Estimates for ideal, clean interfaces

Compound, Method, Remark, Result
AlInN2(110) [wurtzite (10-10)] on rhombohedral MoS2(0001), estimated r2SCAN+rVV10, -, interface separation energy 0.7 J m-2
cubic C(100) on HfS2(0001), estimated r2SCAN+rVV10, -, interface separation energy 1.4 J m-2
Fd-3m LaMg2(111) on R-3 MgPSe3(0001), estimated r2SCAN+rVV10, this method failed a lab check: work of separation, interface separation energy 2.3 J m-2
TiSi2(001) (Fddd) on PaN(100), estimated r2SCAN+rVV10, -, interface separation energy 2.4 J m-2
R-3m Pt3Te4(0001) on P63/mmc Ru(0001), estimated r2SCAN+rVV10, -, interface separation energy 2.2 J m-2
SrZnF4(101) on CaWO4(101), estimated r2SCAN+rVV10, -, interface separation energy 1.6 J m-2
Cd(0001) on HfGeO4(001) (scheelite structure), estimated r2SCAN+rVV10, this method failed a lab check: a work of adhesion's change between two substrates, work of interfacial separation per unit area 0.5 J m-2
MgSe(100) on cubic CuI(100), estimated r2SCAN+rVV10, -, interface separation energy 0.3 J m-2
TiH2(112) on YSe(100), estimated r2SCAN+rVV10, -, interface separation energy 1.1 J m-2
Pm-3m VTc(110) on Fm-3m Li2Se(110), estimated r2SCAN+rVV10, this method failed a lab check: work of separation, interface separation energy 1.6 J m-2
TiSi2(001) (Cmcm) on LaRh(001), estimated r2SCAN+rVV10, -, interface separation energy 2.6 J m-2
NiGe(001) on ferroelectric orthorhombic HfO2(100), estimated r2SCAN+rVV10, this method failed a lab check: work of separation, interface separation energy 0.9 J m-2
PdTe(10-10) on AlGaAs2(100) [zincblende (110)], estimated r2SCAN+rVV10, this method failed a lab check: work of separation, interface separation energy 1 J m-2
P21/c MoO2(10-1) on Cmcm CaAg(111), estimated r2SCAN+rVV10, -, interface separation energy 2 J m-2
Cu(001) on top of BeO(10−10), estimated r2SCAN+rVV10, this method failed a lab check: a work of adhesion's change between two substrates, work of interfacial separation per unit area 0.7 J m-2
Pt3Si(10-1) on LaAsTe(001), estimated r2SCAN+rVV10, this method failed a lab check: work of separation, interface separation energy 1.8 J m-2
Au(111) on top of CoSi2(110), estimated r2SCAN+rVV10, "this method has passed no lab check, and failed one on pairs that react", work of interfacial separation per unit area 2.5 J m-2
Im-3m Na(111) on Pnma Ni2Si(001), estimated r2SCAN+rVV10, -, interface separation energy 1.7 J m-2
Pnnm PtGe2(110) on Fm-3m Ag(100), estimated r2SCAN+rVV10, -, interface separation energy 1.6 J m-2
In(101) on top of CaMoO4(112), estimated r2SCAN+rVV10, this method failed a lab check: a work of adhesion's change between two substrates, work of interfacial separation per unit area 0.4 J m-2
Pd(111) on top of ZrC(001), estimated r2SCAN+rVV10, "this method has passed no lab check, and failed one on pairs that react", work of interfacial separation per unit area 3.2 J m-2
P-3m1 CaMg2Sb2(10-11) on C2/c Nb2O5(100), estimated r2SCAN+rVV10, -, interface separation energy 1 J m-2
Ta(110) on WSi2(001) (molybdenum disilicide structure), estimated r2SCAN+rVV10, "this method has passed no lab check, and failed one on pairs that react", work of interfacial separation per unit area 4.6 J m-2
Er2O2Se(0001) on CaO(100), estimated r2SCAN+rVV10, -, interface separation energy 1 J m-2